# Properties predicted by machine learning for possibly hypothetical materials (not calculations)

Within ML-r²SCAN, Cr3BC2 (Cmcm) is found to have a compression modulus of 258 GPa.
a (4 1 1)-oriented Sc3P surface (No. 86) was studied in ML-r²SCAN, where its workfunction equals 3.25 eV.
Within ML-r2SCAN+rVV10, the 1L-SnS2/Ni(111) interface is found to have an unrelaxed separation energy per unit area of 2.83 J/m².
Within ML-r2SCAN+U, UGeO5 (No. 54) is found to have a formation enthalpy of -2.64 eV atom⁻¹.
Within ML-r²SCAN, MgMn2N2 (No. 137) is found to have a formation enthalpy of -0.61 eV atom⁻¹.
a (0 1 1)-oriented C13H14Cl2N2O2RuS surface (No. 2) (from the bulk band edges) was studied in ML-HSE06, where its ionisation energy equals 5.84 eV.
Within ML-HSE06, KAu(IO3)4 (No. 5) is found to have an estimated energy band gap of 3.71 eV.
The point defect V_O in Na3BiO3 (No. 217) was studied in ML-r2SCAN with HSE06 band edges (remark: further charges may be stable), where its (0/+) thermodynamic transition level above the valence band edge equals 1.95 eV.
Within ML-HSE06, SrUO2N (No. 140) is found to have an optical permittivity ε_opt of 4.99.
Within ML-PBEsol, the (22-1) surface of ScTi5N4 (P-1) is found to have a workfunction of 3.27 eV.
The point defect Ni_Mg in Li2MgBr4 (No. 65) was studied in ML-r2SCAN with HSE06 band edges (remark: further charges may be stable), where its (-/0) thermodynamic transition level above the valence band edge equals 4.09 eV.
a film of a-Sc0.7Ga0.3O1.5 on InP was studied in ML-r2SCAN with hybrid band edges (remark: a learned potential made the glass; this method failed a lab check), where its electron tunneling barrier equals 2.22 eV.
LaRuGe (No. 129) was studied in ML-r²SCAN, where its shear modulus of elasticity equals 37.8 GPa.
non-crystalline B24.3Ca8.6P6.3O60.8 was studied in ML-r2SCAN+rVV10 (remark: a learned potential made the glass), where its density ρ equals 2.45 g/cm3.
Within ML-r2SCAN with HSE06 band edges, the point defect Sc_N in Be8Sc5N10I (No. 74) (remark: further charges may be stable) is found to have a (0/+) thermodynamic transition level above the valence band edge of 2.11 eV.
Within ML-r²SCAN, a (1 1 0)-oriented Ru3Co2B3 surface (No. 121) is found to have a specific surface energy of 2.56 J/m².
The point defect Cu_Be in Ag2BeSnSe4 (No. 121) (in the growth limit that most favours this defect) was studied in ML-r2SCAN+rVV10 with HSE06 band edges (remark: further charges may be stable), where its E_form (EF at midgap) equals 0.13 eV.
a CdMgS (Cd fraction 0.0625)/GaAs heterostructure (substrate: In0.875Al0.125P(110)) was studied in ML-HSE06 + spin-orbit coupling (remark: this method failed a lab check), where its conduction band offset (GaAs relative to Cd0.0625Mg0.9375S) equals -0.77 eV.
Zr3TaAl3Mo6Ir (No. 51) was studied in ML-r²SCAN, where its formation enthalpy equals -0.35 eV atom⁻¹.
Within ML-r2SCAN+rVV10, AlPSeS3 (No. 12) is found to have a me* of 0.64 m₀.
Li2SiO3(100) (lithium metasilicate structure) covered by Pt3Sn(111) was studied in ML-r2SCAN+rVV10 with HSE06 band edges, where its n-type Schottky barrier height equals 3.95 eV.
amorphous In65Ge23Co12 oxide was studied in ML-r2SCAN with HSE06's shift (remark: a learned potential made the glass; this method failed a lab check), where its estimated E_Tauc equals 2.53 eV.
Within ML-HSE06, La4Ga4Br5 (No. 57) is found to have an estimated energy band gap of 0.00 eV.
non-crystalline AsSbTeSe (atomic ratio As:Sb:Te:Se = 34:9:21:36) was studied in ML-HSE06 (remark: a learned potential made the glass), where its estimated gap without tail states equals 1.72 eV.